Machine-learning estimates, not calculations

Task: estimate the surrogate r2SCAN+rVV10 result for a P-3m1 Ti2O(10-10)/Im-3m Nb(110) junction.
Answer: W_sep 4.43 J m-2

Task: estimate the surrogate r2SCAN+rVV10 result for I-42d CuGaSe2(110) on F-43m ScAuSn(110).
Answer: W_sep 1.28 J m-2

Q: What does surrogate r2SCAN+rVV10 give for a Pnnm CuSe2(010)/R-3m As(0001) junction?
A: The W_sep is 0.32 J m-2.

Q: What does surrogate r2SCAN+rVV10 give for a P4/mmm TiAlN2(001) [rock salt (100)]/Fm-3m Al(100) junction?
A: The W_sep is 2.19 J m-2.

Q: What does surrogate r2SCAN+rVV10 give for a Pm-3n Nb3Sn(100)/R-3m AgInO2(01-12) junction (remark: this method failed a lab check: work of separation)?
A: The W_sep is 2.93 J m-2.

Task: estimate the surrogate r2SCAN+rVV10 result for a Fm-3m Cu(100)/C2/c LuNbO4(110) junction (remark: this method failed a lab check: work of separation).
Answer: W_sep 1.01 J m-2

Task: estimate the surrogate r2SCAN+rVV10 result for CuAu(101) on CdF2(111) (fluorite structure) (remark: this method failed a lab check: a work of adhesion's change between two substrates).
Answer: W_sep 0.73 J m-2

Task: estimate the surrogate r2SCAN+rVV10 result for an I-42d CdSnAs2(110)/Pnnm CaCl2(110) junction.
Answer: W_sep 0.32 J m-2

Q: What does surrogate r2SCAN+rVV10 give for an Ibam Ti6Ge5(011)/P63/mcm Zr5Al3C(10-11) junction?
A: The W_sep is 3.27 J m-2.

Q: What does surrogate r2SCAN+rVV10 give for a Cmcm TaB(111)/Pnma PbCl2(100) junction (remark: this method failed a lab check: work of separation)?
A: The W_sep is 1.24 J m-2.

Q: What does surrogate r2SCAN+rVV10 give for TiN(001) on a Pd2Si(10−11) substrate (remark: this method has passed no lab check, and failed one on pairs that react)?
A: The W_sep is 1.59 J m-2.

Task: estimate the surrogate r2SCAN+rVV10 result for a Fm-3m Co2MnGa(111)/Fm-3m Ag(110) junction.
Answer: W_sep 2.83 J m-2